Values estimated by a neural network for known or invented materials.

With ML-HSE06, we obtain for HMnO19Rb4Si4U3 (Cm) a predicted smallest direct gap of 2.89 eV.